Predictions of a model fitted to DFT:

Cu4ZrTe4 (I-42m); ML-r2SCAN meta-GGA; frequency of the highest longitudinal optical (LO) mode at the Γ point 252 cm-1